Estimates for ideal, clean interfaces

When Fm-3m Co(111) on R-3m SrCN2(11-20) is calculated with ML-predicted r2SCAN+rVV10 (remark: this method failed a lab check: work of separation), the work of separation is 0.64 J/m². We ran ML-predicted r2SCAN+rVV10 on trigonal zirconium disulfide (0001) on monoclinic barium bismuthate (001) and found that its work of separation is 0.39 J/m². We ran ML-predicted r2SCAN+rVV10 on hexagonal zinc(10-10) on hexagonal pentatitanium trisilicide (10-10) and found that its work of separation is 3.38 J/m². When I4/mmm TiGa3(001) on Fm-3m DyH2(111) is calculated with ML-predicted r2SCAN+rVV10, the work of separation is 1.95 J/m². We ran ML-predicted r2SCAN+rVV10 on P4/mbm RbAlF4(100) on Cmcm InI(001) and found that its work of separation is 0.35 J/m². We ran ML-predicted r2SCAN+rVV10 on monoclinic dicopper tin trisulfide (010) on tetragonal copper zinc germanium sulfide (110) and found that its work of separation is 0.91 J/m². We ran ML-predicted r2SCAN+rVV10 on L10 platinum manganese (001) on rhombohedral molybdenum disulfide (0001) (remark: this method failed a lab check: work of separation) and found that its work of separation is 1.45 J/m². When delafossite PtCoO2(11-20) on tetragonal Cu2CdSiTe4(001) is calculated with ML-predicted r2SCAN+rVV10 (remark: this method failed a lab check: work of separation), the work of separation is 1 J/m². We ran ML-predicted r2SCAN+rVV10 on cubic SiC2N4(100) on tetragonal Rb2HgO2(001) and found that its work of separation is 0.41 J/m². We ran ML-predicted r2SCAN+rVV10 on orthorhombic Y4C5(010) on tetragonal Ta3B2(110) and found that its work of separation is 3.5 J/m². We ran ML-predicted r2SCAN+rVV10 on C15 ZrW2(111) on cubic ScPt3(100) and found that its work of separation is 5.51 J/m². We ran ML-predicted r2SCAN+rVV10 on tetragonal lead chlorofluoride (001) on tetragonal bismuth oxychloride (001) and found that its work of separation is 0.41 J/m². When cementite-type Cr3C(011) on hexagonal aluminum nitride (10-10) is calculated with ML-predicted r2SCAN+rVV10 (remark: this method failed a lab check: work of separation), the work of separation is 3.34 J/m². When P63/mmc Be(10-11) on P42/mnm V8N(100) is calculated with ML-predicted r2SCAN+rVV10, the work of separation is 4.79 J/m². We ran ML-predicted r2SCAN+rVV10 on B20 PdGa(100) on hexagonal tantalum diboride (10-12) and found that its work of separation is 2.86 J/m². When cubic cesium tellurium bromide (100) on orthorhombic barium titanate (100) is calculated with ML-predicted r2SCAN+rVV10, the work of separation is 0.21 J/m².